ML-r2SCAN+rVV10 gives a-Al<sub>0.45</sub>Si<sub>0.37</sub>Ti<sub>0.18</sub>O<sub>0.06</sub>N<sub>1.14</sub> (remark: a learned potential made the glass) an E of 219 GPa.
ML-r2SCAN+rVV10 with HSE06 band edges gives the NbC(100)/1L GeS junction (remark: this method failed a lab check) an electron Schottky barrier of 0.56 eV.